At the ML-r²SCAN+rVV10 level, the tetragonal Zn3P2(001)/SiO2(110) (I-42d) interface (remark: this method failed a lab check) shows a work of separation of 1.4 J/m². At the ML-r²SCAN+rVV10 level, the cubic ScNiBi(110)/rhombohedral GeTe(11-20) interface (remark: this method failed a lab check) shows a work of separation of 1.6 J/m². At the ML-r²SCAN+rVV10 level, the tetragonal TiAl(001)/tetragonal Bi2MgO6(110) interface (remark: this method failed a lab check) shows a work of separation of 6.9 J/m². According to ML-r²SCAN+rVV10, the cubic NdPt2(111)/hexagonal Hf3Al3C5(0001) interface (remark: this method failed a lab check) has a work of separation of 3.2 J/m². According to ML-r²SCAN+rVV10, the trigonal Ta2N(0001)/tetragonal BaTe3(101) interface, coincidence cell 2 (remark: this method failed a lab check) has a work of separation of 2.9 J/m². At the ML-r²SCAN+rVV10 level, the cubic LuIr2(110)/cubic TiW(111) [bcc (111)] interface (remark: this method failed a lab check) shows a work of separation of 5.9 J/m². According to ML-r²SCAN+rVV10, I4/mmm Ba3In2O6(001) on I-42d CuGaSe2(101) (remark: this method failed a lab check) has a work of separation of 0.7 J/m². At the ML-r²SCAN+rVV10 level, Pm-3m FeCo(110) on Pm-3m Fe4N(111) (remark: this method failed a lab check) shows a work of separation of 5.2 J/m². According to ML-r²SCAN+rVV10, the hexagonal ScTe(10-10)/hexagonal Ti2InN(0001) interface (remark: this method failed a lab check) has a work of separation of 2.0 J/m². At the ML-r²SCAN+rVV10 level, the cubic Cs2TeCl6(110)/orthorhombic BaMgF4(010) interface (remark: this method failed a lab check) shows a work of separation of 0.3 J/m². At the ML-r²SCAN+rVV10 level, the cubic KCl(100)/orthorhombic SrCaSn(100) interface (remark: this method failed a lab check) shows a work of separation of 0.4 J/m². According to ML-r²SCAN+rVV10, the cubic Pd(111)/rhombohedral NaHF2(11-20) interface, coincidence cell 3 (remark: this method failed a lab check) has a work of separation of 0.4 J/m². At the ML-r²SCAN+rVV10 level, the orthorhombic LaScO3(100)/SiO2(100) (P4_12_12) interface (remark: this method failed a lab check) shows a work of separation of 2.9 J/m². According to ML-r²SCAN+rVV10, Fm-3m SrO(100) on F-43m CdS(110) (remark: this method failed a lab check) has a work of separation of 0.6 J/m². At the ML-r²SCAN+rVV10 level, the cubic Au(100)/tetragonal MnF2(110) interface (remark: this method failed a lab check) shows a work of separation of 0.7 J/m². According to ML-r²SCAN+rVV10, Fm-3m Co(111) on R-3m MgB9N(10-11), fit 2 (remark: this method failed a lab check) has a work of separation of 3.6 J/m².